1. Ni6CuZn5 in Immm, (001) surface: ML-r²SCAN surface energy 1.84 J m⁻²
2. CuZn(110) on SrF2(111) (fluorite structure): ML-r²SCAN+rVV10 (remark: this method failed a lab check) interfacial work of separation 0.40 J m⁻²
3. Bi3Ba on amorphous HfO2: ML-r²SCAN (remark: a learned potential made the glass; this method failed a lab check) eWF 3.52 eV
4. YBi₃S₆ in #11: ML-HSE06 ion-clamped dielectric constant 9.1
5. cubic LaRu₂(111)/cubic BAs(111)B junction: ML-r²SCAN+rVV10 (remark: this method failed a lab check) interfacial work of separation 2.97 J m⁻²
6. Ir₂Au in #62: ML-r²SCAN shear elastic modulus 89 GPa
7. Ca24Mg7ZnO32 in Fmmm: ML-r²SCAN0 formation energy per atom -3.05 eV per atom
8. Be(0001) on C(111) (diamond structure): ML-r²SCAN+rVV10 with HSE06 band edges electron injection barrier 4.32 eV
9. tetragonal BaNb₄O₆(100)/hexagonal SrCuAs(101̄0) junction: ML-r²SCAN+rVV10 (remark: this method failed a lab check) interfacial work of separation 1.42 J m⁻²
10. Ni₄Ge₃ in #26: ML-r²SCAN formation energy per atom -0.25 eV per atom
11. Zn₃Ga₄Y₂ in #156: ML-r²SCAN plasma frequency 3.76 eV
12. TlBa2TaO6 in I4/m: ML-r²SCAN ion-clamped dielectric constant (r²SCAN) 4.87
13. CuSiS2 in I-42d: ML-r²SCAN, quasi-harmonic to first order r2SCAN-calculated average linear thermal expansivity at T = 300 K 9.3 ×10⁻⁶ K⁻¹
14. amorphous ZrO₂/crystalline AgCu interface: ML-r²SCAN (remark: a learned potential made the glass) work of separation W_sep without relaxation 0.59 J m⁻²
15. amorphous As82Al18 oxide: an ML model of a learned potential volumetric mass density 3.35 g/cm³
16. BiAl(BO₃)₂ in #164: ML-HSE06 ion-clamped dielectric constant 3.67
17. amorphous Si₂₄.₅Al₁₂.₇Ba₃.₇O₃₃.₇N₂₅.₄: ML-r²SCAN with HSE06's shift (remark: a learned potential made the glass; this method failed a lab check) estimated Tauc band gap 5.06 eV
18. interface of β-(Al₀.₂₅Ga₀.₇₅)₂O₃ with β-Al₁.₂₅Sc₀.₅Ga₀.₂₅O₃ on β-Al₀.₅In₀.₂₅Ga₁.₂₅O₃(001): an ML model of a dielectric-dependent hybrid + spin-orbit coupling (remark: this method failed a lab check) ΔE_c (β-Al₁.₂₅Sc₀.₅Ga₀.₂₅O₃ relative to β-Al₀.₅Ga₁.₅O₃) 1.11 eV
19. Rh, dilute limit of La doping: ML-r²SCAN solution energy referenced to the solute's elemental chemical potential 0.44 eV
20. ML PdSe₂ contacted by Sn(100): ML-r²SCAN+rVV10 ideal work of separation (unrelaxed) 0.55 J m⁻²
21. SrZr₄P₆ (011) in #63: ML-RPBE ΔE_N (RPBE) -0.08 eV
22. Im-3m Ta(110) on P21/m Zn3Mo2O9(001): ML-r²SCAN+rVV10 (remark: this method failed a lab check) interfacial work of separation 3.03 J m⁻²
23. Mn₃TiS₆ in #146: ML-r²SCAN estimated band gap 0.00 eV
24. amorphous Mg65Sb35 oxide: an ML model of a learned potential volumetric mass density 3.92 g/cm³
25. V₂Ga₅/Si(111) interface: ML-r²SCAN interfacial energy per unit area (γ_int) 1.09 J m⁻²
26. Mg₃Zr₃Mn₁₅W₆O₃₄ in #6: ML-r²SCAN+U CBM effective mass 1.20 m_0
27. SrH₂ in #62: ML-HSE06 ion-clamped dielectric constant 3.73
28. tetragonal Ba₂PbO₄(110)/hexagonal MoSe₂(0001) junction: ML-r²SCAN+rVV10 (remark: this method failed a lab check) interfacial work of separation 0.35 J m⁻²
29. Lu2HgAu2Se5 in P3m1: ML-HSEsol low-frequency dielectric constant 11.2
30. C₂₆H₂₂Bi₂Br₆Gd₄ in #5: ML-r²SCAN+rVV10 effective hole mass 4.3 m_0
31. La3Al5O12 in Ia-3d: ML-HSE06+D3 low-frequency dielectric constant 12.3
32. amorphous Hf₀.₈Ge₀.₂O₁.₃₁N₀.₃₃–4H-SiC interface: ML-r²SCAN with hybrid band edges (remark: a learned potential made the glass; this method failed a lab check) ΔE_c (Hf₀.₈Ge₀.₂O₁.₃₁N₀.₃₃ relative to 4H-SiC) 0.43 eV